Estimated by a model fitted to DFT

{"formula": "monoclinic ZrO2", "case": "Ba on the Zr site paired with an extra, interstitial Mn atom", "xc": "surrogate HSE06", "pair binding energy at total charge -3 [eV]": -0.06}
{"formula": "ferroelectric orthorhombic HfO2", "case": "single La atom replacing Hf in the first coordination shell of O occupying one Hf site", "xc": "ML-predicted HSE06", "energy lowering upon pairing, La_Hf(0) + O_Hf(+2) → La_Hf–O_Hf(+2) [eV]": 1.12}
{"formula": "theta-Al2O3", "case": "Be_Al-Ti_Al complex", "xc": "ML-HSE06", "neutral binding energy [eV]": 3.31}
{"formula": "wurtzite GaN", "sg": "P63mc", "case": "nearest-neighbor pair of a Cr_i interstitial and a tellurium atom occupying a nitrogen site", "xc": "ML-HSE06", "binding energy (attraction positive) for Te_N(+1) + Cr_i(+3) → Te_N–Cr_i(+4) [eV]": -1.35}